TiSrO3 (001) [Amm2], from the bulk band edges by ML-HSE06 → IP 5.8 eV
scheelite-type WCaO4 (001), from the bulk band edges by ML-r²SCAN → IP 7.9 eV
RbHf4Ta2N9 [P-1], (111) surface, from the bulk band edges by ML-HSE06 → IP 4.8 eV
La2TiO5 [Pnma], (001) surface, from the bulk band edges by ML-r²SCAN → IP 5.4 eV
ScRhO3 [Pnma], (100) surface, from the bulk band edges by ML-HSE06 → IP 5.8 eV
SnCa7Sb2Te2S4 (001) [Cmce], from the bulk band edges by ML-r2SCAN+rVV10 → IP 4.3 eV
TlLaTe2 [R-3m], (0001) surface, from the bulk band edges by ML-r2SCAN+rVV10 → IP 3.8 eV
rocksalt NiO (111), from the bulk band edges by ML-HSE06 → IP 6.1 eV
K4ZnMnV4O14 [P-4], (101) surface, from the bulk band edges by ML-r²SCAN → IP 5.1 eV
CuTb2KS4 (001) [Cmcm], from the bulk band edges by ML-r²SCAN (remark: 4f levels left out) → IP 4.7 eV
Mn2CuB18H21C9O21 (1-11) [P1], from the bulk band edges by ML-r2SCAN+rVV10 → IP 5.1 eV
GaLiTe2 (110) [I-42d], from the bulk band edges by ML-r2SCAN+rVV10 → IP 5.6 eV
ReHo3O7 (051) [C222_1], from the bulk band edges by ML-r2SCAN+U (remark: 4f levels left out) → IP 4.6 eV
TiFeIrAl [F-43m], (110) surface, from the bulk band edges by ML-HSE06 → IP 4.7 eV
Cs2Fe(SC4)2·6H2O [P21/c], (10-2) surface, from the bulk band edges by ML-r2SCAN+U → IP 4.4 eV
Ba3ScO3As (0001) [P6_3/mmc], from the bulk band edges by ML-HSE06 → IP 4.2 eV
BaNa2Te2 [Pnma], (100) surface, from the bulk band edges by ML-HSE06 → IP 4.4 eV
C4H12SnO10 (010) [P-1], from the bulk band edges by ML-HSE06 → IP 7.2 eV
ZrCuKSe3 (021) [Cmcm], from the bulk band edges by ML-r2SCAN+rVV10 → IP 4.6 eV
ReLiO4 (001) [I4_1/a], from the bulk band edges by ML-r²SCAN → IP 8.6 eV
AlBa3P3 (210) [P2_1/c], from the bulk band edges by ML-r2SCAN+rVV10 → IP 3.0 eV
Sr3GeSe4 (001) [Pmm2], from the bulk band edges by ML-HSE06 → IP 4.7 eV
Ni3Li2O6 (201) [C2/m], from the bulk band edges by ML-r²SCAN → IP 5.5 eV
Sr5P3H (10-11) [P6_3/mcm], from the bulk band edges by ML-r2SCAN+rVV10 → IP 2.8 eV